Predictions of a model fitted to DFT for known or invented materials (not first-principles results)

[ML-r2SCAN+rVV10] ZrN (100)/α-In2Se3 monolayer (tetrahedral In down) junction: unrelaxed work of separation W_sep = 1.6 J m⁻²
[ML-r2SCAN with hybrid band edges] a-Ti0.8Al0.2O1.9/GaN stack (remark: a learned potential made the glass; this method failed a lab check): conduction-edge offset (Ti0.8Al0.2O1.9 minus GaN) = 0.8 eV
[ML-PBEsol] CsBa6Zr7O21 [No. 148], Va_O^× defect, μ_O at the O-rich limit: formation energy = 0.0 eV
[ML-HSE06 with spin–orbit coupling] InGaAs (In fraction 0.3125)/InAs heterojunction grown on InP(001) (remark: this method failed a lab check): valence band offset E_v(In0.3125Ga0.6875As) − E_v(InAs) = -0.1 eV
[an ML model of a dielectric-dependent hybrid with spin–orbit coupling] PbHfO3/PbZrO3 heterojunction grown on PrScO3(001) (remark: this method failed a lab check): conduction band offset E_c(PbZrO3) − E_c(PbHfO3) = 0.0 eV
[ML-r2SCAN] BaHgMgF6 [No. 149]: effective mass of holes = 10 m_0
[ML-HSE06 with spin–orbit coupling] In0.25Al0.75P/AlSb on InP(001) (remark: this method failed a lab check): valence band offset E_v(In0.25Al0.75P) − E_v(AlSb) = -1.0 eV
[ML-r2SCAN with HSE06 band edges] TiAl2 on β-Ga2O3(-201) (remark: this method failed a lab check): E_c − E_F at the interface = -0.3 eV
[ML-r2SCAN+U] Ba2ScPuO6 [No. 167]: ΔH_f = -3.4 eV atom⁻¹
[ML-r2SCAN] TmAlC2 [Amm2], neutral Al vacancy, Al-rich: formation energy = 2.1 eV
[ML-r2SCAN+rVV10] Ir (111)/ZrS2 monolayer junction: unrelaxed work of separation W_sep = 1.7 J m⁻²
[ML-r2SCAN+rVV10] Na3VSe4 [No. 33]: ΔH_f = -1.1 eV atom⁻¹
[ML-r2SCAN+rVV10 with HSE06 band edges] orthorhombic Pd3Te2 (010)/rhombohedral GeTe (11-20) (remark: this method failed a lab check): E_c − E_F at the interface = 0.7 eV
[ML-PBEsol] LaPd [No. 63], (010) surface: work function Φ = 2.6 eV
[ML-r2SCAN] AlNp2TaN6 [No. 14], (11-1) surface: surface energy per unit area = 1.4 J m⁻²
[an ML model of a dielectric-dependent hybrid with spin–orbit coupling] BiScO3/K0.5Ag0.5SbO3 heterojunction grown on SrTiO3(001) (remark: this method failed a lab check): valence band offset E_v(BiScO3) − E_v(K0.5Ag0.5SbO3) = 0.4 eV
[ML-r2SCAN] melt-quenched amorphous B15Nb10W75 (remark: a learned potential made the glass): mass density = 16.2 g/cm^3
[ML-r2SCAN+rVV10] TiO2 (100) [P42/mnm] with a cubic Li2Te (110) overlayer (remark: this method failed a lab check): interfacial work of separation = 0.7 J m⁻²
[ML-r2SCAN] Ni [No. 225], dilute Mg dopant: heat of solution ΔH_sol from the pure element = 0.0 eV
[ML-r2SCAN+rVV10 with HSE06 band edges] Zn (10-10)/InSe monolayer junction (remark: this method failed a lab check): E_c − E_F at the interface = 0.2 eV
[ML-r2SCAN+rVV10 with HSE06 band edges] monoclinic Ga2O3 (100) on top of cubic TbNiSb (100) (remark: 4f levels left out): valence band offset E_v(Ga2O3) − E_v(TbNiSb) = -4.0 eV
[ML-r2SCAN] Li2AcCeMg2As3 [No. 216]: ΔH_f = -1.0 eV atom⁻¹
[ML-r2SCAN] Ca2Cu3TaO6 [C2/m]: effective mass of holes = 5 m_0
[ML-r2SCAN with hybrid band edges] a-Si0.7Sr0.3O1.7/InP stack (remark: a learned potential made the glass; this method failed a lab check): conduction-edge offset (Si0.7Sr0.3O1.7 minus InP) = 3.5 eV